Estimated by a model fitted to DFT

With ML-predicted r²SCAN+rVV10, we obtain for CeO2(110) covered by AlAs(110) an interface separation energy of 2 J m-2.